Estimates from a network trained on simulations for real and hypothetical materials (not simulated directly).

According to ML-r2SCAN with hybrid band edges, amorphous Ca0.8Hf0.2O1.2 on InGaAs2 (remark: a learned potential made the glass; this method failed a lab check) has a conduction band discontinuity ΔEc (positive if higher in the insulator) of 2.4 eV.

According to ML-r2SCAN with hybrid band edges, a film of a-In₀.₇Lu₀.₃O₀.₉₁P₀.₃₉ on 4H-SiC (remark: a learned potential made the glass; this method failed a lab check) has a conduction band discontinuity ΔEc (positive if higher in the insulator) of -1.4 eV.

At the ML-r2SCAN with hybrid band edges level, amorphous BaMgO2 on 4H-SiC (remark: a learned potential made the glass; this method failed a lab check) shows a conduction band discontinuity ΔEc (positive if higher in the insulator) of 0.0 eV.

At the ML-r2SCAN with hybrid band edges level, amorphous Sc0.6Tm0.4O1.5 on GaN (remark: a learned potential made the glass; this method failed a lab check; 4f levels left out) shows a conduction band discontinuity ΔEc (positive if higher in the insulator) of 1.6 eV.

At the ML-r2SCAN with hybrid band edges level, a film of a-Nb₀.₆Sc₀.₄O₁.₈N₀.₂ on monolayer WSe₂ (remark: a learned potential made the glass; this method failed a lab check) shows a conduction band discontinuity ΔEc (positive if higher in the insulator) of 0.0 eV.

According to ML-r2SCAN with hybrid band edges, amorphous Ga1O0.6N0.6 on SiGe (remark: a learned potential made the glass; this method failed a lab check) has a conduction band discontinuity ΔEc (positive if higher in the insulator) of -0.3 eV.

At the ML-r2SCAN with hybrid band edges level, a film of a-Y₀.₆Ta₀.₄O₁.₉ on GaP (remark: a learned potential made the glass; this method failed a lab check) shows a conduction band discontinuity ΔEc (positive if higher in the insulator) of 1.2 eV.

According to ML-r2SCAN with hybrid band edges, amorphous La0.8Ta0.2O1.7 on monolayer WS2 (remark: a learned potential made the glass; this method failed a lab check) has a conduction band discontinuity ΔEc (positive if higher in the insulator) of 3.3 eV.

At the ML-r2SCAN with hybrid band edges level, a film of a-Al₀.₈Zn₀.₂O₁.₄ on monolayer MoS₂ (remark: a learned potential made the glass; this method failed a lab check) shows a conduction band discontinuity ΔEc (positive if higher in the insulator) of 1.9 eV.

At the ML-r2SCAN with hybrid band edges level, a film of a-In₀.₈Hf₀.₂N₁.₀₇ on 4H-SiC (remark: a learned potential made the glass; this method failed a lab check) shows a conduction band discontinuity ΔEc (positive if higher in the insulator) of -1.8 eV.

According to ML-r2SCAN with hybrid band edges, a film of a-B₀.₈Mg₀.₂O₁.₄ on In₂AsP (remark: a learned potential made the glass; this method failed a lab check) has a conduction band discontinuity ΔEc (positive if higher in the insulator) of 4.8 eV.

According to ML-r2SCAN with hybrid band edges, amorphous PbHfO3 on GaN (remark: a learned potential made the glass; this method failed a lab check) has a conduction band discontinuity ΔEc (positive if higher in the insulator) of 0.5 eV.